Estimated by a model fitted to DFT

[estimated r2SCAN+rVV10] P63/m Nb3Se4(10-10) on F-43m AlAs(110) (remark: this method failed a lab check: work of separation): work of separation = 0.93 J m-2
[estimated r2SCAN+rVV10] zinc orthostannate (010) (Imma) [spinel (110)] covered by nickel oxide (100) (Fm-3m): work of separation = 1.64 J m-2
[estimated r2SCAN+rVV10] P42/mnm MgSb2O6(001) on I4/mmm Ba2SnO4(001): work of separation = 1 J m-2
[estimated r2SCAN+rVV10] silver(100) (Fm-3m) covered by PtSn(10-10) (P63/mmc): work of separation = 1.64 J m-2
[estimated r2SCAN+rVV10] titanium aluminide (110) (P4/mmm) covered by thorium monotelluride (111) (Pm-3m): work of separation = 2.04 J m-2
[estimated r2SCAN+rVV10] rhodium(111)/CrB-type tantalum monoboride (101) stack (remark: this method has passed no lab check, and failed one on pairs that react): work of separation = 4.73 J m-2
[estimated r2SCAN+rVV10] silver(001)/Y-terminated aluminium diboride-type yttrium diboride (0001) stack (remark: this method has passed no lab check, and failed one on pairs that react): work of separation = 2.44 J m-2
[estimated r2SCAN+rVV10] CaAgP(10-10) (P-62m) covered by aluminum(111) (Fm-3m) (remark: this method failed a lab check: work of separation): work of separation = 1.77 J m-2
[estimated r2SCAN+rVV10] P4/mmm NbIr(101) on I-42d SiO2(001) (remark: this method failed a lab check: work of separation): work of separation = 2.73 J m-2
[estimated r2SCAN+rVV10] lutetium monosulfide (100) (Fm-3m) covered by tungsten mononitride (0001) (P-6m2): work of separation = 4.37 J m-2
[estimated r2SCAN+rVV10] lithium(110) (Im-3m) covered by titanium monosilicide (210) (Pnma): work of separation = 1.71 J m-2
[estimated r2SCAN+rVV10] R-3m KTbS2(10-14) on Fm-3m LiH(100): work of separation = 0.39 J m-2
[estimated r2SCAN+rVV10] strontium selenide (100) (Fm-3m) covered by tungsten monoboride (112) (I41/amd) (remark: this method failed a lab check: work of separation): work of separation = 1.26 J m-2
[estimated r2SCAN+rVV10] lithium phosphide (10-10) (P63/mmc) covered by indium phosphide (111)A (F-43m): work of separation = 1.19 J m-2
[estimated r2SCAN+rVV10] Ca3PN(110) (Pm-3m) covered by lanthanum oxyorthosilicate (010) (P21/c): work of separation = 1.27 J m-2
[estimated r2SCAN+rVV10] P4/mmm TaRu(101) on Fm-3m Ni(100): work of separation = 4.92 J m-2
[estimated r2SCAN+rVV10] lanthanum tristannide (110) (Pm-3m) covered by ScPd3(100) (Pm-3m): work of separation = 2.65 J m-2
[estimated r2SCAN+rVV10] thallium hexachloroplatinate (110) (Fm-3m) covered by tantalum digermanide (10-10) (P6222) (remark: this method failed a lab check: work of separation): work of separation = 1.8 J m-2
[estimated r2SCAN+rVV10] magnesium molybdate (010) (C2/m) covered by nickel monoaluminide (111) (Pm-3m) (remark: this method failed a lab check: work of separation): work of separation = 0.7 J m-2
[estimated r2SCAN+rVV10] Sr4P2O(001) (I4/mmm) covered by iridium(110) (Fm-3m) (remark: this method failed a lab check: work of separation): work of separation = 2.34 J m-2
[estimated r2SCAN+rVV10] tellurium(10-10) (P3121) covered by zinc metastannate (11-20) (R3c): work of separation = 0.39 J m-2
[estimated r2SCAN+rVV10] germanium(100) (Fd-3m) covered by lanthanum oxyfluoride (001) (P4/nmm): work of separation = 0.89 J m-2
[estimated r2SCAN+rVV10] molybdenum(110)/tugarinovite-type tungsten dioxide (111) stack (remark: this method has passed no lab check, and failed one on pairs that react): work of separation = 2.61 J m-2
[estimated r2SCAN+rVV10] P42/mnm MgTa2O6(100) on P4/nmm ThOTe(001): work of separation = 0.26 J m-2
[estimated r2SCAN+rVV10] La(111) on TiO2(110) (rutile structure) (remark: this method failed a lab check: a work of adhesion's change between two substrates): work of separation = 2.72 J m-2
[estimated r2SCAN+rVV10] iron(II,III) oxide (100) (Fd-3m) covered by palladium(110) (Fm-3m): work of separation = 2.67 J m-2
[estimated r2SCAN+rVV10] silver indium oxide (01-12) (R-3m) covered by titanium nitride (100) (Fm-3m) (remark: this method failed a lab check: work of separation): work of separation = 1.47 J m-2
[estimated r2SCAN+rVV10] chromium(110)/CuAl2-type ditantalum silicide (101) stack (remark: this method has passed no lab check, and failed one on pairs that react): work of separation = 4.66 J m-2
[estimated r2SCAN+rVV10] thorium monophosphide (100) (Fm-3m) covered by indium(101) (I4/mmm): work of separation = 1.19 J m-2
[estimated r2SCAN+rVV10] barium titanate (11-20) (R3m) covered by YGe3(010) (Cmcm) (remark: this method failed a lab check: work of separation): work of separation = 1.61 J m-2
[estimated r2SCAN+rVV10] platinum manganese (001) (P4/mmm) covered by PaIr3(100) (Pm-3m): work of separation = 6.27 J m-2
[estimated r2SCAN+rVV10] Nb(110) on ZnTiO3(10−14) (ilmenite structure) (remark: this method failed a lab check: a work of adhesion's change between two substrates): work of separation = 2.7 J m-2